{"compound": "a-Si0.65Ca0.18K0.17O1.565", "method": "ML-r2SCAN+rVV10", "remark": "a learned potential made the glass", "mass density ρm [g/cm³]": 2.43}
{"compound": "CaTi6C3S6", "space_group": "C2/m, #12", "method": "ML-DFT (r2SCAN)", "bare plasma frequency ωpl [eV]": 2.79}
{"compound": "LiK3", "space_group": "P63/mmc, #194", "system": "(21-30) surface", "method": "ML-r2SCAN+rVV10", "specific surface energy [J/m²]": 0.17}
{"compound": "CaCrO4(100) covered by TbMg(110)", "method": "ML-r2SCAN+rVV10 with HSE06 band edges", "remark": "this method failed a lab check; 4f levels left out", "n-SBH [eV]": 0.18}
{"compound": "Zr2Fe3Ir", "space_group": "P63/mmc", "method": "ML-DFT (r2SCAN)", "bare plasma frequency ωpl [eV]": 2.53}
{"compound": "amorphous Ni41Ti34La25 oxide", "method": "ML-r2SCAN with HSE06's shift", "remark": "a learned potential made the glass; this method failed a lab check", "estimated optical band gap (Tauc) [eV]": 4.22}
{"compound": "Eu2PdH4", "space_group": "Pnma, #62", "system": "H-on-Pd antisite defect (H_{Pd})", "method": "ML-hybrid DFT (HSE06)", "remark": "further charges may be stable", "(+/0) level relative to the valence band maximum [eV]": 0.98}
{"compound": "ScAl3C3", "space_group": "P63/mmc, #194", "system": "Zr dopant on a Sc site (Zr_{Sc}), in the growth that favours it most", "method": "ML-r2SCAN with HSE06 band edges", "remark": "further charges may be stable", "E_form (EF at midgap) [eV]": -0.25}
{"compound": "LiTa2NbO8", "space_group": "Cmmm, #65", "method": "ML-DFT (r2SCAN)", "estimated bandgap [eV]": 2.72}
{"compound": "ZrTi7O16", "space_group": "P1, #1", "system": "interstitial O (O_{i}), in the growth that favours it most", "method": "ML-r2SCAN+rVV10 with HSE06 band edges", "remark": "further charges may be stable", "E_form (EF at midgap) [eV]": 2.60}
{"compound": "Ti4GeB2C2", "space_group": "P-6m2, #187", "system": "(10-11) surface", "method": "ML-DFT (r2SCAN)", "specific surface energy [J/m²]": 2.41}
{"compound": "Ba4Ca2Bi2SeO2", "space_group": "I4/mmm, #139", "system": "Ba vacancy migration, ion charge: 2, path: the easiest", "method": "ML-r2SCAN+rVV10 on a learned potential's paths", "migration barrier Em [eV]": 0.97}
{"compound": "InVO4", "space_group": "Pnc2, #30", "system": "interstitial Cl (Cl_{i})", "method": "an ML model of the study of a defect (r2SCAN, against HSE06's band edges)", "remark": "further charges may be stable", "energy of formation of the defect with the Fermi energy at the gap centre, in the growth limit that favours it [eV]": 5.19}
{"compound": "C10H8N2S2", "space_group": "C2221", "system": "interstitial N", "method": "ML-r2SCAN with HSE06 band edges", "remark": "further charges may be stable", "acceptor ionization energy (0/-) [eV]": 2.45}
{"compound": "Pd2Pt2Cu5", "space_group": "Fmm2, #42", "method": "ML-DFT (r2SCAN)", "ħω_p (r²SCAN) [eV]": 5.12}
{"compound": "LaScO4", "space_group": "Cmmm, #65", "method": "ML-r2SCAN+rVV10", "shear modulus [GPa]": 56}